Estimates, from a fitted model

Table. ML-estimated thermal conductivity [W/(m K)].
Hg0.8Fe0.2Te | 0.73
CoSb2.92Ga0.08 | 6.3
FeS2O6F3 | 2.76
MgEr6Sb2 | 4.55
MgGe0.2Si0.8N2Yb0.02O0.03 | 12.6
B3SbO3 | 7.8
Cu2.87Ag0.13SbSe4 | 2.11
Li2ScPrF8 | 3.17
C3Ga5 | 10.8
Ca1.004Mg0.982Al0.0022Fe0.0088Mn0.003C2O6 (R-3) | 5.7
Mn0.4Cu0.6Au | 50
Ba0.0101Ca0.9979Mg0.984Mn0.003Zn0.005C2O6 | 5.2
Cd0.7Sr0.3F2 | 1.90
Ba2CdSb2 | 0.82
Mg5Ba7Sb8 | 1.52
Ce2SiO5 | 3.20
Ce0.01Yb0.99VO4 | 4.23
MgHf3Cl14 | 1.15
Cr2PrBa7BrO11 | 1.24
boron fluoride oxide | 7.7
LaSbO4 | 3.84